Surrogate-model predictions

antifluorite sodium oxide (111)/cubic aluminum phosphide (111)A stack; estimated r²SCAN+rVV10; ideal work of separation (W_sep) 1.77 J m⁻²
face-centered cubic rhodium(110)/cubic xenon(111) stack; estimated r²SCAN+rVV10 (remark: this method failed a lab check: work of separation); ideal work of separation (W_sep) 0.36 J m⁻²
cubic cobalt disilicide (110)/half-Heusler ZrCoBi(110) stack; estimated r²SCAN+rVV10 (remark: this method failed a lab check: work of separation); ideal work of separation (W_sep) 2.73 J m⁻²
nickel monosilicide (111) (MnP type) covered by platinum(111); estimated r²SCAN+rVV10 (remark: this method has passed no lab check, and failed one on pairs that react); separation work 4.1 J m⁻²
cubic praseodymium dihydride (111)/hexagonal zirconium(10-11) stack; estimated r²SCAN+rVV10; ideal work of separation (W_sep) 2.06 J m⁻²
P63/mmc Os(0001) on R-3m KYS2(0001); estimated r²SCAN+rVV10 (remark: this method failed a lab check: work of separation); ideal work of separation (W_sep) 0.43 J m⁻²
L12 VRh3(100)/orthorhombic silicon diselenide (010) stack; estimated r²SCAN+rVV10 (remark: this method failed a lab check: work of separation); ideal work of separation (W_sep) 2.51 J m⁻²
D03 LaMg3(110)/hexagonal Ti2GaC(0001) stack; estimated r²SCAN+rVV10; ideal work of separation (W_sep) 2.73 J m⁻²
Pnnm RuSb2(010) on P-3m1 Ba5Nb4O15(0001); estimated r²SCAN+rVV10; ideal work of separation (W_sep) 0.39 J m⁻²
orthorhombic copper monotelluride (001)/tetragonal Hf3Ge2(110) stack; estimated r²SCAN+rVV10; ideal work of separation (W_sep) 1.46 J m⁻²
Pmmn Cu3Sn(100) on P21/m HfS3(001); estimated r²SCAN+rVV10 (remark: this method failed a lab check: work of separation); ideal work of separation (W_sep) 0.46 J m⁻²
orthorhombic ruthenium diboride (100)/rhombohedral Sb2TeSe2(0001) stack; estimated r²SCAN+rVV10 (remark: this method failed a lab check: work of separation); ideal work of separation (W_sep) 0.79 J m⁻²